Estimated by a model fitted to DFT

Compound & Space group & Case & Functional & Remark & Result \\
\hline
4H-CSi & - & defect pair of substitutional lanthanum on the carbon site and the carbon self-interstitial & ML-predicted DFT-HSE06 & shallow levels aren't counted & (3+/2+) level's depth below the conduction band minimum 2.47 eV \\
α-quartz O2Si & - & defect pair of substitutional nitrogen on the oxygen site and substitutional selenium on the oxygen site & ML-estimated DFT-HSE06 & - & binding energy (energy released on pairing) for neutral pair from neutral constituents 0.36 eV \\
ZrSiO4 & I41/amd & Ga on O's site next to Nb on Si's site & ML-estimated DFT-HSE06 & shallow levels aren't counted & (0/1-) level relative to the valence band maximum 4.57 eV \\
baddeleyite-type HfO2 & - & defect pair of substitutional scandium on the hafnium site and interstitial vanadium & ML-predicted DFT-HSE06 & shallow levels aren't counted & (2+/1+) level relative to the valence band maximum 2.74 eV \\
LiTaO3 & R3c & Au migration by the interstitial mechanism, rhombohedral, charge -1 & ML-estimated DFT-r2SCAN & - & migration barrier 0.96 eV \\
Ga2O3 & C2/m, #12 & cobalt hopping between interstitial positions, β-phase, +2 charge state & ML-predicted DFT-HSE06 & - & migration barrier 0.42 eV \\
zincblende BN & - & defect pair of substitutional calcium on the boron site and substitutional oxygen on the nitrogen site & ML-predicted DFT-HSE06 & shallow levels aren't counted & (1+/0) level relative to the valence band maximum 0.45 eV \\
diamond cubic Si & Fd-3m & interstitial Cl next to interstitial Na & estimated DFT-HSE06 & shallow levels aren't counted & (2+/1+) level relative to the valence band maximum 0.7 eV \\
2H-AlN & - & defect pair of substitutional rhenium on the aluminum site and substitutional tin on the aluminum site & ML-DFT-HSE06 & - & binding energy (energy released on pairing) for E_F at the VBM -1.66 eV \\
monoclinic O2Zr & - & defect pair of interstitial beryllium and interstitial fluorine & ML-DFT-HSE06 & shallow levels aren't counted & (2+/1+) level relative to the valence band maximum 0.69 eV \\
wurtzite GaN & - & defect pair of substitutional lithium on the gallium site and interstitial chlorine & surrogate DFT-HSE06 & - & binding energy (energy released on pairing) for (Li_Ga–Cl_i)^• from Li_Ga^× + Cl_i^• 2.06 eV \\
Ge-I & - & defect pair of an oxygen substitutional and interstitial fluorine & ML-predicted DFT-HSE06 & shallow levels aren't counted & (1+/1-) level relative to the valence band maximum 0.63 eV \\
β-N4Si3 & - & defect pair of substitutional boron on the silicon site and substitutional tantalum on the silicon site & surrogate DFT-HSE06 & shallow levels aren't counted & (0/1-) level's depth below the conduction band minimum 1.46 eV \\
hafnon (HfO4Si) & - & defect pair of substitutional boron on the silicon site and substitutional tungsten on the hafnium site & ML-estimated DFT-HSE06 & - & binding energy (energy released on pairing) for (B_Si–W_Hf)′′′′ from B_Si′ + W_Hf′′′ -0.87 eV \\
rutile (O2Ti) & - & defect pair of substitutional niobium on the titanium site and substitutional scandium on the titanium site & ML-estimated DFT-HSE06 & - & binding energy (energy released on pairing) for (Nb_Ti–Sc_Ti)^•• from Nb_Ti^• + Sc_Ti^• 0.03 eV \\
NTa & P-6m2, #187 & diffusion of nitrogen-site cadmium via nitrogen vacancies, WC-type & ML-predicted DFT-r2SCAN & - & migration barrier 4.53 eV \\